Estimated by a model fitted to DFT

- C (Fd-3m), Co substituting for C and the H_i defect side by side: ML-estimated HSE06 equilibrium binding energy at mid-gap 2.12 eV
- ZnSe (F-43m), F_Se with a neighbouring V_Se [-1], zinc-blende: ML-estimated HSE06 migration enthalpy 2.43 eV
- wurtzite AlN (P63mc), Na_Al-Te_N pair: ML-predicted HSE06 (remark: shallow levels aren't counted) charge transition level (+1/0) below the conduction band minimum 3.82 eV
- HfZrO4 (Pc), nearest-neighbour configuration of the Ca_Hf substitutional defect and Cd occupying one Zr site, an ordered alloy: surrogate HSE06 (remark: shallow levels aren't counted) E(+1/0) − E_VBM 0.49 eV
- tetragonal ZrO2, Fe_Zr with a neighbouring V_Zr in charge state -3: ML-estimated r2SCAN hopping barrier for long-range diffusion 2.98 eV
- germanium, one N atom in place of a host Ge atom and the F interstitial side by side: surrogate HSE06 energy gain upon N_Ge(+1) + F_i(-1) → N_Ge–F_i(0) 1.13 eV
- monoclinic HfO2 (P21/c), Y on Hf's site next to interstitial O: ML-HSE06 neutral-state association energy 1.08 eV
- CuAu-I ordered InGaAs2 (P-4m2), 1NN complex of the Li-on-Ga substitution with Ag substituting for Ga, an ordered alloy: ML-HSE06 charge-conserving binding energy for Ag_Ga(-1) + Li_Ga(-1) → Ag_Ga–Li_Ga(-2) 0.16 eV
- rock-salt MgO, interstitial H and La occupying one Mg site on neighbouring sites: ML-predicted HSE06 (remark: shallow levels aren't counted) transition level above valence band (+2/0) 4.2 eV
- β-Ga2O3, C on Ga's site next to N on O's site: ML-predicted HSE06 (remark: shallow levels aren't counted) ε(+4/+2) referenced to the valence band edge 1.32 eV
- wurtzite GaN, Ni interstitial with a single Be atom replacing Ga as its nearest neighbour: surrogate HSE06 charge-conserving binding energy for Be_Ga(-1) + Ni_i(+1) → Be_Ga–Ni_i(0) 1.3 eV
- 4H-SiC (P63mc), phosphorus in place of one carbon atom next to a vacancy on the silicon site: ML-predicted HSE06 pair binding energy (P_C(+1) + v_Si(-2) → P_C–v_Si(-1)) 3.13 eV
- rutile SnO2 (P42/mnm), Sb at a site normally held by Sn immediately neighbouring the C-on-Sn substitution: estimated HSE06 neutral-state association energy 0.31 eV
- BN, interstitial Pd with charge +2, zinc-blende: ML-estimated r2SCAN diffusion barrier 1.5 eV
- cubic Sc2O3, single Na interstitial and Y on the Sc sublattice side by side: ML-estimated HSE06 (remark: shallow levels aren't counted) transition level above valence band (+1/-1) 5.27 eV
- β-Si3N4, nearest-neighbour pair of the Ta-on-Si substitution and Si at a site normally held by N: surrogate HSE06 binding energy (positive if they attract) (Fermi level at the conduction band's bottom) 0.72 eV
- zinc-blende GaP (F-43m), Li_i interstitial beside interstitial Cr: estimated HSE06 energy gain upon Cr_i(-1) + Li_i(+1) → Cr_i–Li_i(0) 0.68 eV
- hexagonal La2O3 (P-3m1), nearest-neighbor pair of an extra, interstitial Fe atom and a F atom occupying an O site: ML-predicted HSE06 reaction energy gain for F_O(+1) + Fe_i(+1) → F_O–Fe_i(+2) -0.11 eV
- bixbyite Y2O3, C_i interstitial next to interstitial O: ML-estimated HSE06 fixed-charge binding energy (q = -2) 0.42 eV
- 2H-WSe2 (P63/mmc), one K atom in an interstitial position directly beside the La_W substitutional defect: ML-predicted HSE06 binding energy (positive if they attract) (La_W(0) + K_i(+1) → La_W–K_i(+1)) 0.22 eV
- Si2N2O (Cmc21), interstitial Mn atoms in charge state +1, orthorhombic: ML-estimated HSE06 rate-limiting migration barrier 0.32 eV
- c-Si, substitutional Pd on the Si sublattice paired with a V_Si vacancy: surrogate HSE06 binding energy (positive if they attract) (Pd_Si(0) + v_Si(-1) → Pd_Si–v_Si(-1)) 3.07 eV
- rhombohedral LaAlO3 (R-3c), nearest-neighbor pair of Sn replacing a La atom and substitutional Re on the La sublattice: surrogate HSE06 pair binding energy (Re_La(0) + Sn_La(-1) → Re_La–Sn_La(-1)) 0.56 eV
- zinc-blende GaAs (F-43m), complex of Ti at a site normally held by Ga and Al occupying one Ga site at nearest-neighbour separation: ML-predicted HSE06 binding energy (positive if they attract) (Al_Ga(0) + Ti_Ga(0) → Al_Ga–Ti_Ga(0)) -0.01 eV
- zinc-blende CdTe, complex of one Mn atom in an interstitial position and a vacant Te site at nearest-neighbour separation: ML-HSE06 (remark: shallow levels aren't counted) ε(+1/0) measured down from the conduction band edge 0.21 eV
- rutile TiO2, Fe(i), q = 0: ML-HSE06 rate-limiting migration barrier 0.65 eV
- SiO2, Ga(i)^+3, α-quartz: estimated r2SCAN diffusion barrier 0.27 eV
- rutile GeO2, Be on Ge's site next to S on O's site: estimated HSE06 binding energy (positive if they attract) (Be_Ge(+1) + S_O(+4) → Be_Ge–S_O(+5)) 4.87 eV
- HfSiO4 (I41/amd), Zn in place of one Hf atom beside substitutional Mg on the Hf sublattice: surrogate HSE06 binding energy, neutral complex from neutral partners 0.87 eV
- cubic BAs (F-43m), V_B defect and interstitial F side by side: ML-estimated HSE06 (remark: shallow levels aren't counted) transition level for -1/-2 relative to the VBM 1.17 eV
- 2H-MoS2, single Cr interstitial and one F atom in an interstitial position on neighbouring sites: ML-predicted HSE06 pair binding energy (Cr_i(+2) + F_i(-1) → Cr_i–F_i(+1)) 0.92 eV